Estimated by a model fitted to DFT

[surrogate r2SCAN+rVV10] Ga(010) coating on PbWO4(001) (remark: this method failed a lab check: a work of adhesion's change between two substrates): work of separation = 0.5 J/m²
[surrogate r2SCAN+rVV10] cubic GaP(100) deposited on trigonal Ho2O2Se(01-11): work of separation = 0.8 J/m²
[surrogate r2SCAN+rVV10] monoclinic PrCuS2(001) deposited on orthorhombic CaBr2(100): work of separation = 0.56 J/m²
[surrogate r2SCAN+rVV10] Fm-3m PrH2(111) on P63mc InN(10-10) (remark: this method failed a lab check: work of separation): work of separation = 1.87 J/m²
[surrogate r2SCAN+rVV10] hexagonal CaAgP(10-10) deposited on monoclinic As2Te3(001): work of separation = 1.14 J/m²
[surrogate r2SCAN+rVV10] P-3m1 CaZn2As2(10-11) on R-3m Sr2NBr(10-14): work of separation = 0.91 J/m²
[surrogate r2SCAN+rVV10] Sc(0001) on Mo2C(110) (ζ-Fe2N structure) (remark: this method has passed no lab check, and failed one on pairs that react): work of separation = 4.02 J/m²
[surrogate r2SCAN+rVV10] hexagonal Pt2Ge(10-11) deposited on monoclinic HgCdO2(100) (remark: this method failed a lab check: work of separation): work of separation = 1.45 J/m²
[surrogate r2SCAN+rVV10] Fd-3m LaPt2(110) on F-43m AlAs(100) (remark: this method failed a lab check: work of separation): work of separation = 2.24 J/m²
[surrogate r2SCAN+rVV10] cubic Au(100) deposited on cubic SrMnO3(100) (remark: this method failed a lab check: work of separation): work of separation = 1.38 J/m²
[surrogate r2SCAN+rVV10] rhombohedral Ni3S2(01-12) deposited on cubic NbIr3(100): work of separation = 3.82 J/m²
[surrogate r2SCAN+rVV10] hexagonal Be(0001) deposited on cubic YIr2(111): work of separation = 3.33 J/m²
[surrogate r2SCAN+rVV10] tetragonal MnGa(001) deposited on cubic Th(100): work of separation = 2.93 J/m²
[surrogate r2SCAN+rVV10] hexagonal Zr5Al3C(10-10) deposited on tetragonal SrTiN2(001) (remark: this method failed a lab check: work of separation): work of separation = 1.36 J/m²
[surrogate r2SCAN+rVV10] Ca(001) on TaN-ended TaN(10−11) (tungsten carbide structure) (remark: this method has passed no lab check, and failed one on pairs that react): work of separation = 2.64 J/m²
[surrogate r2SCAN+rVV10] cubic YH2(111) deposited on hexagonal YCu5(0001): work of separation = 1.95 J/m²